Estimated by a model fitted to DFT

crystal	functional	remark	work of separation W_sep [J m⁻²]
Ca(111)/SrMoO4(001)	ML-r2SCAN+rVV10	this method failed a lab check: a work of adhesion's change between two substrates	1.27
Pb(110) on top of PtGeSe(010)	ML-r2SCAN+rVV10	this method failed a lab check: work of separation	0.91
F-43m GaN(110) on P42/mmc PtS(101)	ML-r2SCAN+rVV10	-	1.12
Fm-3m Pt(111) on F-43m NdPdBi(110)	ML-r2SCAN+rVV10	this method failed a lab check: work of separation	3.05
Pnma Ni2Si(100) on R-3 Pd20Te7(11-20)	ML-r2SCAN+rVV10	-	3.03
Be(10-10) on top of NiSi(001)	ML-r2SCAN+rVV10	-	3.04
P63/mmc Zr(10-11) on F-43m CdSe(100)	ML-r2SCAN+rVV10	this method failed a lab check: work of separation	2.48
cubic ZnS(110) on top of Na2S5(001)	ML-r2SCAN+rVV10	-	0.45
TiAl(101)/Ta2Si(101)	ML-r2SCAN+rVV10	this method has passed no lab check, and failed one on pairs that react	3.71
Fm-3m Ag(100) on I4/mmm SrGa4(112)	ML-r2SCAN+rVV10	-	1.6
CaWO4(101) on top of ZnCl2(100)	ML-r2SCAN+rVV10	-	0.83
ScB2(10-11) on top of AlB2-type YSi2(10-11)	ML-r2SCAN+rVV10	-	2.14
orthorhombic BiVO4(010) on top of BaTiF6(10-10)	ML-r2SCAN+rVV10	-	0.45
SrGa4(101) on top of NaBr(100)	ML-r2SCAN+rVV10	this method failed a lab check: work of separation	0.48
Ni3Sn4(100) on top of Ge(100)	ML-r2SCAN+rVV10	this method failed a lab check: work of separation	2.45
P4/mmm CuAu(110) on Pm-3m YB6(110)	ML-r2SCAN+rVV10	-	2.42
bcc W(110) on top of NdPt2(110)	ML-r2SCAN+rVV10	-	4.17
Bi2SiO5(110) on top of SrHCl(001)	ML-r2SCAN+rVV10	-	0.25
MgSiAs2(100) on top of TiS2(0001)	ML-r2SCAN+rVV10	-	0.81
TmTl(111) on top of WN(0001)	ML-r2SCAN+rVV10	-	3.95
P63/mmc VP(10-10) on Pmc21 AlInN2(010) [wurtzite (10-10)]	ML-r2SCAN+rVV10	this method failed a lab check: work of separation	1.77
MnTiO3(01-12) on top of Cu3NbS4(110)	ML-r2SCAN+rVV10	-	0.74
LaScO3(001) on top of Sr3GeO(100)	ML-r2SCAN+rVV10	-	0.82
BaMoO3(100) on top of K2Te(111)	ML-r2SCAN+rVV10	this method failed a lab check: work of separation	0.52
NiSi(001) on top of ThSiO4(110)	ML-r2SCAN+rVV10	this method failed a lab check: work of separation	1.91
P63/mmc Lu(0001) on P4/mmm SrNb4O6(001)	ML-r2SCAN+rVV10	-	2.34
rhombohedral MoS2(0001) on top of BiAlO3(11-20)	ML-r2SCAN+rVV10	-	0.41
TiSi2(001) [Fddd] on top of Cu2CdGeSe4(001)	ML-r2SCAN+rVV10	this method failed a lab check: work of separation	1.41
Fm-3m AgCl(100) on C2/m As2Te3(100)	ML-r2SCAN+rVV10	-	0.38
Ba3SiO5(001) on top of MgTe2(100)	ML-r2SCAN+rVV10	-	0.97
La(111)/rutile-type SiO2(110)	ML-r2SCAN+rVV10	this method failed a lab check: a work of adhesion's change between two substrates	1.65
Nb3Au(110) on top of HoMg(100)	ML-r2SCAN+rVV10	-	3.31